ML estimates for possibly hypothetical materials (not calculations):

crystal & symmetry & case & method & remark & result \\
\hline
Pr3As2Cl & Immm & (010) surface & ML-DFT-r2SCAN & - & γ$_{surf}$ 0.60 J/m² \\
Y3Ga on amorphous SiO2 & - & - & ML-DFT-r2SCAN & a learned potential made the glass & unrelaxed work of separation 3.21 J/m² \\
cubic molybdenum iron nickel nitride (Mo$_{3}$FeNiN) & #198 & (2 1 0) slab & ML-DFT-r2SCAN & - & γ$_{surf}$ 2.75 J/m² \\
orthorhombic AlBr$_{2}$Cl & #71 & temperature: 300 & ML-r2SCAN+rVV10 & - & isotopically pure average lattice thermal conductivity at room temperature (r2SCAN, BTE) 5.5 W/m-K \\
rhombohedral GeAsTe$_{3}$ & #160 & - & ML-r2SCAN+rVV10 & - & bulk modulus B$_{0}$ 37.7 GPa \\
Mo & Im-3m & dilute Pd solute & ML-DFT-r2SCAN & - & solution energy referenced to the solute's elemental chemical potential 0.95 eV \\
tetragonal La$_{6}$Ge$_{3}$N$_{2}$ & #139 & (1 0 1) slab & ML-DFT-r2SCAN & - & γ$_{surf}$ 0.77 J/m² \\
monoclinic La$_{9}$Zn$_{6}$P$_{8}$Pd$_{7}$Ru$_{2}$ & #12 & (0 0 1) slab & ML-RPBE & - & RPBE adsorption energy of CO -0.83 eV \\